## TcFeO3 (Pnn2)
ML-r2SCAN+U results
bulk modulus: 205 GPa

## InNi9Cr2 (P4/mmm)
ML-r²SCAN results
plasma frequency: 2.86 eV

## trigonal AgScSe2(10-10)/rhombohedral NaLuS2(10-14) heterojunction, lattice match 2
ML-r2SCAN+rVV10 with HSE06 band edges results
valence offset (film less substrate): 1.19 eV

## PdTe5 (P-3m1), Pd and Te on each other's sites, charge: 0
ML-r²SCAN results
energy to exchange two nearby atoms: 1.22 eV

## CdNa6Br6F2 (Fm-3m)
ML-r2SCAN+rVV10 results
hole mass: 3.4 m_e

## glassy (TiO2)0.77(TeO2)0.16(WO3)0.07
ML-r2SCAN+rVV10 results
remark: a learned potential made the glass
formation energy: -2.85 eV/atom

## MnPSe3 (R-3), one manganese and one phosphorus atom with their lattice sites swapped, charge: 0
ML-r2SCAN+rVV10 results
energy to exchange two nearby atoms: 2.50 eV

## AlAs(001) covered by CaSi
ML-r²SCAN results
interface energy: -0.30 J/m²

## Au7Ag2GaSr2 (F-43m)
ML-r²SCAN results
formation energy: -0.40 eV/atom

## orthorhombic Ti2Se(100) with a TaN(10-10) [P-6m2] overlayer
ML-r2SCAN+rVV10 results
remark: this method failed a lab check
work of separation: 2.97 J/m²

## In0.1875Al0.625Ga0.1875As/Zn0.875Cd0.125Se on GaAs(001)
ML-HSE06 + spin-orbit coupling results
remark: this method failed a lab check
electron barrier from the first layer into the second: -0.38 eV

## Ru(0001) coating on orthorhombic perovskite-type NaTaO3(120)
ML-r2SCAN+rVV10 with HSE06 band edges results
electron barrier: 0.53 eV

## cubic KH(110)/cubic Cu3NbSe4(110) heterojunction, lattice match 2
ML-r2SCAN+rVV10 with HSE06 band edges results
valence offset (film less substrate): -0.37 eV

## amorphous Hf65Al18Y17 oxide
ML-r2SCAN+rVV10 results
remark: a learned potential made the glass
density: 7.90 g/cm³

## Mg7Mn3V3O13 (R3), (11-26) surface
an ML model of the study of adsorption in HSE06+D4 (starting from r2SCAN's structures) results
adsorption energy of H by HSE06+D4: -0.34 eV

## Co3SiO4F2 (100) (Pnma)
ML-r2SCAN+U results
surface energy: 0.95 J/m2